{"compound": "BaBr3F11", "space_group": "Fm-3m, no. 225", "method": "ML-r2SCAN", "orientation-averaged linear expansion coefficient α(300 K) [ppm/K]": 30.2}
{"compound": "NiMn7", "space_group": "Fm-3m, no. 225", "method": "ML-r2SCAN, quasi-harmonic to first order", "mean linear thermal expansion coefficient at room temperature from r2SCAN [ppm/K]": 15.0}
{"compound": "GdBi2O4I", "space_group": "P4/mmm, no. 123", "method": "ML-r2SCAN, quasi-harmonic to first order", "mean linear thermal expansion coefficient at room temperature from r2SCAN [ppm/K]": 11.8}
{"compound": "ZrPa2TiC4", "space_group": "P4/nmm, no. 129", "method": "ML-r2SCAN, quasi-harmonic to first order", "mean linear thermal expansion coefficient at room temperature from r2SCAN [ppm/K]": 6.5}
{"compound": "Cs4Mg3HgAs4O16", "space_group": "Pm, no. 6", "method": "ML-r2SCAN", "orientation-averaged linear expansion coefficient α(300 K) [ppm/K]": 13.7}
{"compound": "Y4MgI", "space_group": "C2/m, no. 12", "method": "ML-r2SCAN, quasi-harmonic to first order", "mean linear thermal expansion coefficient at room temperature from r2SCAN [ppm/K]": 13.1}
{"compound": "Sr2Si", "space_group": "I4/mmm, no. 139", "method": "ML-r2SCAN+rVV10", "orientation-averaged linear expansion coefficient α(300 K) [ppm/K]": 15.7}
{"compound": "Fe4Al2O9", "space_group": "P-3c1, no. 165", "method": "ML-r2SCAN, quasi-harmonic to first order", "mean linear thermal expansion coefficient at room temperature from r2SCAN [ppm/K]": 6.9}
{"compound": "Cs3ClF6", "space_group": "Immm, no. 71", "method": "ML-r2SCAN, quasi-harmonic to first order", "mean linear thermal expansion coefficient at room temperature from r2SCAN [ppm/K]": 32.3}
{"compound": "Fe2Pt8Au", "space_group": "C2/m, no. 12", "method": "ML-r2SCAN", "orientation-averaged linear expansion coefficient α(300 K) [ppm/K]": 10.1}
{"compound": "Sr6Al6Zn6Si7", "space_group": "P21/c", "method": "ML-r2SCAN", "orientation-averaged linear expansion coefficient α(300 K) [ppm/K]": 14.4}
{"compound": "Ag2ZnSnS4", "space_group": "I-4, no. 82", "method": "ML-r2SCAN", "orientation-averaged linear expansion coefficient α(300 K) [ppm/K]": 6.4}
{"compound": "C9H18B10", "space_group": "P-1", "method": "ML-r2SCAN", "orientation-averaged linear expansion coefficient α(300 K) [ppm/K]": 25.6}
{"compound": "Mn3Co6As4Au8", "space_group": "P1", "method": "ML-r2SCAN", "orientation-averaged linear expansion coefficient α(300 K) [ppm/K]": 15.8}
{"compound": "SrCa(CO3)2", "space_group": "C2/c, no. 15", "method": "ML-r2SCAN", "orientation-averaged linear expansion coefficient α(300 K) [ppm/K]": 13.0}
{"compound": "YTa2Cu2O4Se2", "space_group": "I4/mmm, no. 139", "method": "ML-r2SCAN+rVV10", "orientation-averaged linear expansion coefficient α(300 K) [ppm/K]": 10.4}
{"compound": "Ra2CuAgSe3O3", "space_group": "I4/mcm, no. 140", "method": "ML-r2SCAN, quasi-harmonic to first order", "mean linear thermal expansion coefficient at room temperature from r2SCAN [ppm/K]": 18.9}
{"compound": "GdTaO4", "space_group": "C2/c, no. 15", "method": "ML-r2SCAN, quasi-harmonic to first order", "mean linear thermal expansion coefficient at room temperature from r2SCAN [ppm/K]": 8.9}
{"compound": "TiSi2N4", "space_group": "Fd-3m, no. 227", "method": "ML-r2SCAN, quasi-harmonic to first order", "mean linear thermal expansion coefficient at room temperature from r2SCAN [ppm/K]": 3.8}
{"compound": "RbTa3O8", "space_group": "P21/c", "method": "ML-r2SCAN, quasi-harmonic to first order", "mean linear thermal expansion coefficient at room temperature from r2SCAN [ppm/K]": 7.9}
{"compound": "Sn4Sb8Se7O21", "space_group": "C2/m, no. 12", "method": "ML-r2SCAN", "orientation-averaged linear expansion coefficient α(300 K) [ppm/K]": 6.6}
{"compound": "KCaFe2C11", "space_group": "P-3m1, no. 164", "method": "ML-r2SCAN, quasi-harmonic to first order", "mean linear thermal expansion coefficient at room temperature from r2SCAN [ppm/K]": 9.2}
{"compound": "Y2PdSi", "space_group": "Cmm2, no. 35", "method": "ML-r2SCAN, quasi-harmonic to first order", "mean linear thermal expansion coefficient at room temperature from r2SCAN [ppm/K]": 11.1}
{"compound": "Ga2ZrN2", "space_group": "R-3m, no. 166", "method": "ML-r2SCAN", "orientation-averaged linear expansion coefficient α(300 K) [ppm/K]": 11.3}